P42/nmc ZrO2(001) on F-43m InP(110) / ML-r²SCAN+rVV10 with HSE06 band edges / barrier height for holes going from ZrO2 to InP: -3.22 eV
monoclinic Ag2HgGeTe2Se2 in C2, monoclinic / ML-DFT (r2SCAN) / clamped-ion permittivity ε_∞ computed with the r2SCAN functional: 12.5
monoclinic calcium copper oxide Ca3Cu8O11 in P2/m, monoclinic / ML-DFT (r2SCAN) / modulus of elasticity in shear: 46.5 GPa
monoclinic zinc aluminum oxide Zn7Al22O40 in C2, monoclinic, Zn_i center / ML-hybrid DFT (HSE06) (remark: further charges may be stable) / acceptor ionization energy (0/1-): 5.81 eV